Surrogate-model predictions

{"formula": "Hf₅Te₄ (100) grown on CaZnF₄ (001)", "xc": "ML-r2SCAN+rVV10", "remark": "this method failed a lab check: work of separation", "ideal work of separation [J/m2]": 0.75}
{"formula": "TmOI (001) grown on Dy₂O₂Te (103)", "xc": "ML-r2SCAN+rVV10", "ideal work of separation [J/m2]": 0.35}
{"formula": "P63/mmc PtSn(10-10) on I-42m Cu2HgGeS4(001)", "xc": "ML-r2SCAN+rVV10", "remark": "this method failed a lab check: work of separation", "ideal work of separation [J/m2]": 0.9}
{"formula": "Al(111) on MoN(10−10) (δ-MoN structure)", "xc": "ML-r2SCAN+rVV10", "remark": "this method has passed no lab check, and failed one on pairs that react", "ideal work of separation [J/m2]": 2.22}
{"formula": "Ti₃O (101̄1) grown on CoPt (001)", "xc": "ML-r2SCAN+rVV10", "ideal work of separation [J/m2]": 5.06}
{"formula": "Pm-3m ScAl3(100) on Cmcm CaAg(001)", "xc": "ML-r2SCAN+rVV10", "ideal work of separation [J/m2]": 1.95}
{"formula": "HoTl (100) grown on GdGaO₃ (001)", "xc": "ML-r2SCAN+rVV10", "remark": "this method failed a lab check: work of separation", "ideal work of separation [J/m2]": 2.59}
{"formula": "NiSb₂ (010) grown on ZrRu (100)", "xc": "ML-r2SCAN+rVV10", "ideal work of separation [J/m2]": 2.98}
{"formula": "P4/mbm Ta3B2(110) on Fm-3m PtSn2(110)", "xc": "ML-r2SCAN+rVV10", "ideal work of separation [J/m2]": 3.4}
{"formula": "I41/amd MoB(001) on Pm-3m TiRu(111)", "xc": "ML-r2SCAN+rVV10", "ideal work of separation [J/m2]": 4.5}
{"formula": "HgPo (100) grown on Ta₅B₆ (111)", "xc": "ML-r2SCAN+rVV10", "ideal work of separation [J/m2]": 2.11}
{"formula": "MnP-structured PtSi (111)/Li (110) interface", "xc": "ML-r2SCAN+rVV10", "remark": "this method has passed no lab check, and failed one on pairs that react", "ideal work of separation [J/m2]": 2.48}
{"formula": "Pm-3m FeCo(110) on P-3m1 Mg3Sb2(01-11)", "xc": "ML-r2SCAN+rVV10", "remark": "this method failed a lab check: work of separation", "ideal work of separation [J/m2]": 1.77}
{"formula": "Ta₆S (100) grown on LaZn (110)", "xc": "ML-r2SCAN+rVV10", "ideal work of separation [J/m2]": 2.63}
{"formula": "CuSe₂ (010) grown on Os (101̄1)", "xc": "ML-r2SCAN+rVV10", "ideal work of separation [J/m2]": 2.82}
{"formula": "MgPd (100) grown on HoTe (100)", "xc": "ML-r2SCAN+rVV10", "ideal work of separation [J/m2]": 2.14}
{"formula": "Ti₅Al₂C₃ (0001) grown on SnO₂ (110)", "xc": "ML-r2SCAN+rVV10", "remark": "this method failed a lab check: work of separation", "ideal work of separation [J/m2]": 4.33}
{"formula": "P6/mmm ZrB2(10-11) on P63/mmc Zr2InN(10-10)", "xc": "ML-r2SCAN+rVV10", "ideal work of separation [J/m2]": 1.82}
{"formula": "IrF₃ (011̄2) grown on FeP₂ (010)", "xc": "ML-r2SCAN+rVV10", "ideal work of separation [J/m2]": 2.45}
{"formula": "P42/mnm SnO2(110) on Fm-3m K2PtCl6(110)", "xc": "ML-r2SCAN+rVV10", "ideal work of separation [J/m2]": 0.42}
{"formula": "R-3m GeSb2Te4(0001) on R-3m KPrS2(0001)", "xc": "ML-r2SCAN+rVV10", "ideal work of separation [J/m2]": 0.3}
{"formula": "TaN-ended TaN (0001) (ε-TaN type)/Tl (0001) interface", "xc": "ML-r2SCAN+rVV10", "remark": "this method has passed no lab check, and failed one on pairs that react", "ideal work of separation [J/m2]": 1.16}
{"formula": "ThTe (100) grown on TmN (100)", "xc": "ML-r2SCAN+rVV10", "remark": "this method failed a lab check: work of separation", "ideal work of separation [J/m2]": 2.36}
{"formula": "β-NaFeO2-structured MgSiN₂ (100)/Sc (0001) interface", "xc": "ML-r2SCAN+rVV10", "remark": "this method failed its lab check", "ideal work of separation [J/m2]": 2.81}
{"formula": "CoAl (111) grown on V₃Ge (111)", "xc": "ML-r2SCAN+rVV10", "ideal work of separation [J/m2]": 6.09}
{"formula": "Al(001) on Al-ended Ti2AlN(0001) (211 MAX structure)", "xc": "ML-r2SCAN+rVV10", "remark": "this method has passed no lab check, and failed one on pairs that react", "ideal work of separation [J/m2]": 2.26}
{"formula": "Fm-3m LaSe(100) on P41212 SiO2(001)", "xc": "ML-r2SCAN+rVV10", "remark": "this method failed a lab check: work of separation", "ideal work of separation [J/m2]": 1.86}
{"formula": "R-3m RbLuSe2(0001) on R-3m Sr2NI(0001)", "xc": "ML-r2SCAN+rVV10", "ideal work of separation [J/m2]": 0.24}
{"formula": "orthorhombic perovskite-structured NaTaO₃ (120)/Au (111) interface", "xc": "ML-r2SCAN+rVV10", "remark": "this method failed a lab check: a work of adhesion's change between two substrates", "ideal work of separation [J/m2]": 0.54}
{"formula": "CaI₂ (0001) grown on BaO (100)", "xc": "ML-r2SCAN+rVV10", "ideal work of separation [J/m2]": 0.21}
{"formula": "Mo-ended A15-structured Mo₃Si (110)/Ca (111) interface", "xc": "ML-r2SCAN+rVV10", "remark": "this method has passed no lab check, and failed one on pairs that react", "ideal work of separation [J/m2]": 2.34}
{"formula": "FeNi₃ (111) grown on AlInAs₂ (100) [zincblende (110)]", "xc": "ML-r2SCAN+rVV10", "remark": "this method failed a lab check: work of separation", "ideal work of separation [J/m2]": 2.22}